Within ML-r2SCAN, AuAg4Cu3Ca4Sr4 (space group Amm2, No. 38) is found to have a small-sphere absorption in water over the 700–1350 nm range of 6.22 μm²/μm³.

Zr3Ge7 (space group C2/m, No. 12) was studied in ML-r2SCAN, where its small-sphere absorption in water over the 700–1350 nm range equals 3.62 μm²/μm³.

Cu3Pt2Pd (space group P4/mmm, No. 123) was studied in ML-r2SCAN, where its small-sphere absorption in water over the 700–1350 nm range equals 4.05 μm²/μm³.

Within ML-r2SCAN, CoMoP (space group P-62m, No. 189) is found to have a small-sphere absorption in water over the 700–1350 nm range of 3.82 μm²/μm³.

Pt6TaSr (space group P2_12_12_1, No. 19) was studied in ML-r2SCAN, where its small-sphere absorption in water over the 700–1350 nm range equals 3.51 μm²/μm³.

Within ML-r2SCAN, Ga4Pt3CuSr2 (space group P3, No. 143) is found to have a small-sphere absorption in water over the 700–1350 nm range of 4.64 μm²/μm³.

Within ML-r²SCAN+rVV10, CuBa2Ge (space group R3m, No. 160) is found to have a small-sphere absorption in water over the 700–1350 nm range of 7.83 μm²/μm³.

NiAl7Sc24Ge5 (space group Pmmm, No. 47) was studied in ML-r2SCAN, where its small-sphere absorption in water over the 700–1350 nm range equals 5.12 μm²/μm³.

Within ML-r2SCAN, InMgLa2N (space group P4/mmm, No. 123) is found to have a small-sphere absorption in water over the 700–1350 nm range of 5.75 μm²/μm³.

Within ML-r2SCAN, Rh2B (space group Fdd2, No. 43) is found to have a small-sphere absorption in water over the 700–1350 nm range of 4.02 μm²/μm³.

CaSc2Ni4Ge3Sb3Te6 (space group P4/mmm) was studied in ML-r2SCAN, where its small-sphere absorption in water over the 700–1350 nm range equals 5.00 μm²/μm³.

La2P2Ge (space group C2/m, No. 12) was studied in ML-r2SCAN, where its small-sphere absorption in water over the 700–1350 nm range equals 6.00 μm²/μm³.